Estimates for ideal, clean interfaces

We ran ML-r²SCAN+rVV10 on a tetragonal hafnium dihydride (101)/orthorhombic germanium selenide (100) junction (remark: this method failed a lab check: work of separation) and found that its work of separation is 1.22 J/m².

We ran ML-r²SCAN+rVV10 on the CuPd (110)/ζ-Fe2N-structured divanadium carbide (111) interface (remark: this method has passed no lab check, and failed one on pairs that react) and found that its work of separation is 3.54 J/m².

We ran ML-r²SCAN+rVV10 on a rhombohedral PtCoO2 (0001)/cubic uranium trioxide (100) junction (remark: this method failed a lab check: work of separation) and found that its work of separation is 2.01 J/m².

We ran ML-r²SCAN+rVV10 on a cubic silver (111)/cubic Pd16S7 (110) junction and found that its work of separation is 2.2 J/m².

When I4/mmm ZrAl3(001) on Fd-3m ScNi2(110) is calculated with ML-r²SCAN+rVV10, the work of separation is 4.07 J/m².

We ran ML-r²SCAN+rVV10 on an orthorhombic CaTi2O4 (001)/orthorhombic divanadium carbide (111) junction and found that its work of separation is 2.85 J/m².

We ran ML-r²SCAN+rVV10 on a rhombohedral Zr3O (0001)/cubic magnesium orthogermanate (111) junction (remark: this method failed a lab check: work of separation) and found that its work of separation is 4.47 J/m².

We ran ML-r²SCAN+rVV10 on a hexagonal YGa2 (10-11)/orthorhombic titanium monoboride (101) junction and found that its work of separation is 3.05 J/m².

When the copper (111)/andalusite-structured Al2SiO5 (001) interface is calculated with ML-r²SCAN+rVV10 (remark: this method failed a lab check: a work of adhesion's change between two substrates), the work of separation is 0.79 J/m².

When a cubic PtIn2 (110)/cubic potassium tantalate (110) junction is calculated with ML-r²SCAN+rVV10 (remark: this method failed a lab check: work of separation), the work of separation is 0.83 J/m².

We ran ML-r²SCAN+rVV10 on a cubic YPd3 (110)/hexagonal chromium aluminum carbide (10-10) junction and found that its work of separation is 2.59 J/m².

We ran ML-r²SCAN+rVV10 on a hexagonal Nb5N6 (10-10)/cubic HfMo2 (100) junction and found that its work of separation is 4.8 J/m².

When Fddd Sc2Se3(001) on Fd-3m La2Zr2O7(110) is calculated with ML-r²SCAN+rVV10, the work of separation is 0.8 J/m².

When a hexagonal magnesium diboride (10-10)/orthorhombic CaPtO3 (001) junction is calculated with ML-r²SCAN+rVV10 (remark: this method failed a lab check: work of separation), the work of separation is 2.26 J/m².

When a cubic LaNi2 (100)/rhombohedral Pd20Te7 (11-20) junction is calculated with ML-r²SCAN+rVV10, the work of separation is 2.82 J/m².

When an orthorhombic iron monoboride (001)/tetragonal iridium oxide (101) junction is calculated with ML-r²SCAN+rVV10, the work of separation is 3.33 J/m².

We ran ML-r²SCAN+rVV10 on Pnma TiSi(210) on R-3 NiTiO3(10-11) (remark: this method failed a lab check: work of separation) and found that its work of separation is 1.83 J/m².

When a cubic rubidium oxide (111)/tetragonal AlInP2 (001) [zincblende (100)] junction is calculated with ML-r²SCAN+rVV10, the work of separation is 0.93 J/m².

When a cubic PaAs (100)/monoclinic Bi2In4S9 (100) junction is calculated with ML-r²SCAN+rVV10 (remark: this method failed a lab check: work of separation), the work of separation is 0.92 J/m².

We ran ML-r²SCAN+rVV10 on Fd-3m YPt2(100) on Pa-3 SrN2O6(100) (remark: this method failed a lab check: work of separation) and found that its work of separation is 0.98 J/m².

We ran ML-r²SCAN+rVV10 on a tetragonal NbGa3 (112)/cubic LuRh2 (110) junction and found that its work of separation is 3.43 J/m².

We ran ML-r²SCAN+rVV10 on a tetragonal hafnium germanate (112)/orthorhombic barium zinc oxysulfide (110) junction and found that its work of separation is 1.85 J/m².

When a cubic V3Sn (100)/cubic TbZn (110) junction is calculated with ML-r²SCAN+rVV10, the work of separation is 2.9 J/m².

When Ta(110) on ThO2(110) (fluorite structure) is calculated with ML-r²SCAN+rVV10 (remark: this method failed a lab check: a work of adhesion's change between two substrates), the work of separation is 1.6 J/m².